Properties predicted by machine learning for materials that may not exist.

compound, space group, method, remark, result
Al2SbAs, #115, ML-HSE06, -, heat of formation -0.40 eV atom⁻¹
CdSe, #176, ML-r²SCAN+rVV10, without LO-TO splitting, highest optical phonon frequency at Γ 206 cm-1
glassy C44Si18Ge28N10 (ρ = 3.048 g/cm³), -, ML-r2SCAN, a learned potential made the glass, zero-frequency dielectric constant 13.8
CaLa3Mn2TiNbO12, #1, ML-r²SCAN+U, without LO-TO splitting, highest optical phonon frequency at Γ 726 cm-1
glassy 35.4Ga2O3-18.5In2O3-29.2SiO2-16.9GeO2 (mol%), -, ML-r²SCAN+rVV10, a learned potential made the glass, mass density 4.92 g/cc
I4/m Ti5Se4(110) on P63mc CdSe(10-10), -, ML-r²SCAN+rVV10 with HSE06 band edges, this method failed a lab check, n-type Schottky barrier -0.11 eV
tetragonal InGaSb2 (001) [zincblende (100)] on hexagonal Al5C3N (0001), -, ML-r²SCAN+rVV10, this method failed a lab check, ideal work of separation (W_sep) 0.57 J m⁻²
melt-quenched amorphous Al81W19 (ρ = 2.300 g/cm³), -, ML-r²SCAN+rVV10, a learned potential made the glass, energy of formation 0.23 eV atom⁻¹